{"compound": "MoSe2 (0001) with a ThNi2 (10-11) overlayer, coincidence cell 2", "method": "ML-r2SCAN+rVV10", "remark": "this method failed a lab check", "work of separation [J/m²]": 1.08}
{"compound": "Fm-3m NaF(100) on Pnma GdScO3(001)", "method": "ML-r2SCAN+rVV10", "remark": "this method failed a lab check", "work of separation [J/m²]": 0.71}
{"compound": "PrN (100) with a Nb3Se4 (10-10) overlayer", "method": "ML-r2SCAN+rVV10", "remark": "this method failed a lab check", "work of separation [J/m²]": 1.40}
{"compound": "Cmcm CrB(010) on Fd-3m MgCu2(111), fit 3", "method": "ML-r2SCAN+rVV10", "remark": "this method failed a lab check", "work of separation [J/m²]": 3.78}
{"compound": "C2/m CuAl(10-1) on P-3m1 BaSr2Sb2(0001)", "method": "ML-r2SCAN+rVV10", "remark": "this method failed a lab check", "work of separation [J/m²]": 1.21}
{"compound": "R-3 CaMgC2O6(10-14) on R-3 MgTiO3(01-12), fit 2", "method": "ML-r2SCAN+rVV10", "remark": "this method failed a lab check", "work of separation [J/m²]": 1.03}
{"compound": "ScPt (110) with a La2BiO2 (103) overlayer", "method": "ML-r2SCAN+rVV10", "remark": "this method failed a lab check", "work of separation [J/m²]": 1.55}
{"compound": "Hf (0001) with a MgB2 (10-10) overlayer, coincidence cell 2", "method": "ML-r2SCAN+rVV10", "remark": "this method failed a lab check", "work of separation [J/m²]": 5.84}